# Machine-learning estimates for materials that may not exist (not first-principles results)

Ca3Y2Sb4 (P41), Ru on Ca's site; ML-r2SCAN with HSE06 band edges (remark: further charges may be stable); (0/-) thermodynamic transition level above the valence band edge 0.3 eV
monoclinic Cu₂HgSiTe₂S₂ (C2, no. 5), antimony atom occupying a tellurium lattice site (Sb_Te); ML-r2SCAN with HSE06 band edges (remark: further charges may be stable); (0/-) thermodynamic transition level above the valence band edge 0.3 eV
CsK2Yb(PO4)2 (P-3m1), K vacancy; ML-r2SCAN with HSE06 band edges (remark: further charges may be stable); (0/-) thermodynamic transition level above the valence band edge 1.4 eV
MgZn7Se8 (F-43m), Li on Mg's site; ML-r2SCAN with HSE06 band edges (remark: further charges may be stable); (0/-) thermodynamic transition level above the valence band edge 0.2 eV